Approximate values: calculated results with some random noise added.

For 1L MoTe2 supported on Sb(0001) (remark: this method failed a lab check: a barrier's change between two contacts, against spectra), the approximate r²SCAN+rVV10 with HSE06 band edges n-type SBH is -0.14 eV.
The approximate r²SCAN with HSE06 band edges n-type SBH for β-Ga2O3(100) contacted by Ag (remark: this method failed its lab check) is 0.3 eV.
[approximate r²SCAN+rVV10 with HSE06 band edges] The n-type SBH for cubic GeTe(110) covered by orthorhombic Pd7Se4(010) (remark: this method failed a lab check: a barrier's change between two metals on one substrate) is about 0.63 eV.
For the n-type SBH of N-terminated diamond(110) contacted by PdSn (remark: this method failed its lab check), approximate r²SCAN with HSE06 band edges yields about 1.80 eV.
What does approximate r²SCAN+rVV10 with HSE06 band edges give for the n-type SBH of tetragonal CuBSe2(103) covered by cubic Ir(111) (remark: this method failed a lab check: a barrier's change between two metals on one substrate)? 1.39 eV.
For a system consisting of trigonal SiO2(01-11) covered by tetragonal CuAl2(110) (remark: this method failed a lab check: a barrier's change between two metals on one substrate), the approximate r²SCAN+rVV10 with HSE06 band edges n-type SBH is about 3.07 eV.
Next is Fm-3m Ni(100) on Fm-3m CaO(100) (remark: this method failed a lab check: a barrier's change between two metals on one substrate), where approximate r²SCAN+rVV10 with HSE06 band edges puts the n-type SBH at about 2.24 eV.
